Estimates for ideal, clean interfaces

estimated r2SCAN+rVV10 run on R-3m Bi(0001) on Pm-3m RuAl(100) finished: work of separation = 2.79 J/m2
estimated r2SCAN+rVV10 run on tetragonal CuAl₂(110) covered by orthorhombic CrB(111) finished: work of separation = 3.19 J/m2
estimated r2SCAN+rVV10 run on rhombohedral YOF(0001) covered by TiSi₂(010) (Fddd) (remark: this method failed a lab check: work of separation) finished: work of separation = 0.61 J/m2
estimated r2SCAN+rVV10 run on orthorhombic BaPdS₂(110) covered by hexagonal NdGa₂(10-11) (remark: this method failed a lab check: work of separation) finished: work of separation = 1.45 J/m2
estimated r2SCAN+rVV10 run on trigonal MgAl₂C₂(0001) covered by bcc Na(100) (remark: this method failed a lab check: work of separation) finished: work of separation = 0.45 J/m2
estimated r2SCAN+rVV10 run on cubic V₃Ge(110) covered by hexagonal WN(0001) finished: work of separation = 6.79 J/m2
estimated r2SCAN+rVV10 run on In(101) on MgAl2O4(001) (spinel structure) (remark: this method failed a lab check: a work of adhesion's change between two substrates) finished: work of separation = 0.43 J/m2
estimated r2SCAN+rVV10 run on monoclinic Gd₃BiO₃(001) covered by tetragonal Nb₃B₂(100) (remark: this method failed a lab check: work of separation) finished: work of separation = 2.18 J/m2
estimated r2SCAN+rVV10 run on Pnma Cr3C2(100) on P6/mmm SrAg5(10-10) finished: work of separation = 2.31 J/m2
estimated r2SCAN+rVV10 run on orthorhombic BaAu₂P₄(001) covered by cubic HoTl(111) (remark: this method failed a lab check: work of separation) finished: work of separation = 2.25 J/m2
estimated r2SCAN+rVV10 run on fcc Al(111) covered by A15 Nb₃Te(100) finished: work of separation = 2.98 J/m2
estimated r2SCAN+rVV10 run on tetragonal InGaAs₂(001) [zincblende (100)] covered by cubic RbAu(110) finished: work of separation = 0.88 J/m2